Formula  Symmetry  Theory  Effective mass (holes) [m₀]
BaCoCu10S2O16  C2/m  ML-r2SCAN+U  4.1
MnV2O4  I41/amd  ML-r2SCAN  4.3
TcClF3  Cmm2  ML-r2SCAN  9.5
VZrF5  C2/c  ML-r2SCAN+U  9.5
GaAsO3  P21/c  ML-r2SCAN  3.4
Np2NaRb3Te6  C2/m  ML-r2SCAN+rVV10  4.0
AlRbAs2Se7  C2  ML-r2SCAN+rVV10  1.35
CaMgCl4  C2/m  ML-r2SCAN+rVV10  2.28
gallium metaphosphate  Cc  ML-r2SCAN+U  7.2
Ca3Ti2O6(OH)2·2H2O  Cc  ML-r2SCAN  7.4
TiKBr3  P1  ML-r2SCAN+U+rVV10  11.0
Cu3Nb8La3Rb2Br3O27  Pbam  ML-r2SCAN  3.8